Estimates for ideal, clean interfaces

P-6m2 ZrTe(10-10) on P4/mmm MnIr(112) by ML-r2SCAN+rVV10 → work of separation W_sep 1.89 J/m^2
hexagonal Tb(101̄0)/tetragonal TiAl(101) junction by ML-r2SCAN+rVV10 → work of separation W_sep 2.67 J/m^2
P63/mmc Tm(0001) on P63/mmc AlTi4N3(0001) by ML-r2SCAN+rVV10 → work of separation W_sep 3.47 J/m^2
cubic TaC(100)/cubic NaCl(100) junction by ML-r2SCAN+rVV10 (remark: this method failed a lab check: work of separation) → work of separation W_sep 0.42 J/m^2
cubic Mo₃Si(110)/monoclinic TaAs₂(201̄) junction by ML-r2SCAN+rVV10 → work of separation W_sep 3.48 J/m^2
P63/mmc Zr(0001) on P4/mbm Hf3Si2(110) by ML-r2SCAN+rVV10 → work of separation W_sep 3.94 J/m^2
P-6m2 TaN(11-20) on Fm-3m Rb2Te(111) by ML-r2SCAN+rVV10 (remark: this method failed a lab check: work of separation) → work of separation W_sep 1.12 J/m^2
tetragonal CoSn₂(100)/cubic ZrN(100) junction by ML-r2SCAN+rVV10 → work of separation W_sep 1.53 J/m^2
orthorhombic SrCaSi(001)/orthorhombic ScAlN₂(010) [wurtzite (10-10)] junction by ML-r2SCAN+rVV10 → work of separation W_sep 1.27 J/m^2
cubic Y₂O₃(110)/monoclinic Sr₂B₂O₅(001) junction by ML-r2SCAN+rVV10 → work of separation W_sep 2.01 J/m^2
Fm-3m LaSe(100) on I4/m Nb4N5(001) by ML-r2SCAN+rVV10 → work of separation W_sep 1.61 J/m^2
hexagonal MoC(101̄0)/hexagonal TaB₂(101̄2) junction by ML-r2SCAN+rVV10 → work of separation W_sep 4.4 J/m^2
face-centered cubic Pt(100)/rhombohedral RbSmS₂(112̄0) junction by ML-r2SCAN+rVV10 (remark: this method failed a lab check: work of separation) → work of separation W_sep 1.84 J/m^2
cubic V₃Ge(100)/cubic Pd₃Sn(111) junction by ML-r2SCAN+rVV10 → work of separation W_sep 3.29 J/m^2
Pb(111) bonded to C49-structured TiSi₂(111) by ML-r2SCAN+rVV10 (remark: this method has passed no lab check, and failed one on pairs that react) → work of separation W_sep 1.14 J/m^2
P213 CoSi(110) on Cmce CoGe2(110) by ML-r2SCAN+rVV10 → work of separation W_sep 3.13 J/m^2